Within ML-DFT-r2SCAN, ZnMgCaLa (F-43m, No. 216) is found to have a daylight through a 10 nm film of 26.8 %.
Within ML-DFT-r2SCAN, NbZn2Pt3 (Cmmm, No. 65) is found to have a daylight through a 10 nm film of 20.7 %.
CaLaAl (P63/mmc) was studied in ML-DFT-r2SCAN, where its daylight through a 10 nm film equals 24.1 %.
Within ML-r2SCAN+rVV10, AlPtSrCa (R3m, No. 160) is found to have a daylight through a 10 nm film of 51.8 %.
Li2ZnSn (Fm-3m) was studied in ML-DFT-r2SCAN, where its daylight through a 10 nm film equals 12.1 %.
Cu3V2Nb (P4/mmm, No. 123) was studied in ML-DFT-r2SCAN, where its daylight through a 10 nm film equals 20.5 %.
Within ML-DFT-r2SCAN, MnAgTa6 (P4/mmm, No. 123) is found to have a daylight through a 10 nm film of 18.4 %.
Within ML-DFT-r2SCAN, InHf4GeC2 (P-6m2, No. 187) is found to have a daylight through a 10 nm film of 28.0 %.
Within ML-DFT-r2SCAN, AlAgZrMg (F-43m, No. 216) is found to have a daylight through a 10 nm film of 29.6 %.
AuRh5Ti6 (Pm-3, No. 200) was studied in ML-DFT-r2SCAN, where its daylight through a 10 nm film equals 26.8 %.
Within ML-DFT-r2SCAN, Ga2CaPt9 (P4/mmm, No. 123) is found to have a daylight through a 10 nm film of 12.2 %.
In6Ir6Sr (Immm, No. 71) was studied in ML-DFT-r2SCAN, where its daylight through a 10 nm film equals 28.0 %.
Y6GaFe2Sb3 (P-3m1) was studied in ML-DFT-r2SCAN, where its daylight through a 10 nm film equals 33.9 %.
Within ML-DFT-r2SCAN, Sc2P3Co (R-3m, No. 166) is found to have a daylight through a 10 nm film of 25.5 %.
GaZnPdZr (F-43m, No. 216) was studied in ML-DFT-r2SCAN, where its daylight through a 10 nm film equals 28.7 %.
Nb3SbTe2 (Immm, No. 71) was studied in ML-r2SCAN+rVV10, where its daylight through a 10 nm film equals 26.8 %.